Values estimated by a neural network for known or invented materials.

Formula, Space group, Case, Functional, Remark, Result
MgS, Fm-3m, Li on Mg's site, ML-r²SCAN with HSE06 band edges, further charges may be stable, ε(1-/0) − Ev 0.43 eV
triclinic PbNiCaSe2O2, "P-1, no. 2", -, ML-r²SCAN, -, estimated band gap 0.17 eV
orthorhombic CoVO5TeF, "Pbca, no. 61", -, ML-r²SCAN, -, hole effective mass 10.3 m_e
"W5Si3 in contact with Si (110), with interfacial Mg", -, -, ML-r²SCAN with HSE06 band edges, this method failed a lab check, φBn 0.43 eV
Hg4Ga6O13, Iba2, at 300 K, ML-r²SCAN, -, kL (no isotope scattering) 1.30 W m-1 K-1
a-SiO2/a-HfO2 heterostructure with a ternary oxide interlayer of 75 cation% Ge and 25 cation% Ag, -, -, ML-r²SCAN, a learned potential made the glass; this method failed a lab check; the HfO2 is largely crystalline, ΔVT -0.489 V
ferroelectric orthorhombic hafnium oxide, -, "copper in an interstitial position, at the defect's most favorable μ limit", ML-r²SCAN with HSE06 band edges, further charges may be stable, defect formation energy with EF halfway between the VBM and CBM 3.76 eV
Sb2TeSe2 (0001) covered by NiS (10-11), -, -, ML-r²SCAN+rVV10 with HSE06 band edges, this method failed a lab check, φBn 0.05 eV